* MoV2Ag9 (space group P4/mmm): ML-r2SCAN meta-GGA plasma energy 3.28 eV
* GdScGe (space group Fd-3m): ML-r2SCAN meta-GGA plasma energy 2.14 eV
* Ag4Pt2B (space group Fddd): ML-r²SCAN, from the Fermi surface mean plasma frequency 5.05 eV
* HfSi3 (space group Cmcm): ML-r2SCAN meta-GGA plasma energy 4.15 eV
* Zr2V3CoNi3 (space group P4/mmm): ML-r2SCAN meta-GGA plasma energy 2.84 eV
* Sr6V5ReO18 (space group P4/mmm): ML-r2SCAN meta-GGA plasma energy 2.05 eV
* La2AsF2 (space group P-3m1): ML-r2SCAN meta-GGA plasma energy 2.72 eV
* Li2CuGa2 (space group R-3m): ML-r2SCAN meta-GGA plasma energy 6.75 eV
* CrMnIrAl (space group F-43m): ML-r2SCAN meta-GGA plasma energy 3.88 eV
* YZr (space group Pbcm): ML-r2SCAN meta-GGA plasma energy 1.98 eV
* La12Ga5Au (space group Immm): ML-r2SCAN meta-GGA plasma energy 1.54 eV
* Ta2RhSe6 (space group C2/m): ML-r²SCAN+rVV10 plasma energy 2.25 eV
* In2Au6Zn (space group C2/m): ML-r2SCAN meta-GGA plasma energy 6.95 eV
* Pd4Pt2Au3Bi (space group Imm2): ML-r2SCAN meta-GGA plasma energy 4.08 eV
* Hf6CoP2 (space group P-62m): ML-r2SCAN meta-GGA plasma energy 3.41 eV
* La3TiO (space group Pm-3m): ML-r²SCAN+rVV10 plasma energy 3.40 eV